Machine-learning estimates, not calculations

{"formula": "o-HfO2", "sg": "Pca2_1, no. 29", "case": "nearest-neighbor Mo(Hf)–Va(O) pair", "xc": "surrogate HSE06 hybrid DFT", "binding energy (positive if they attract) (between neutral defects) [eV]": 0.87}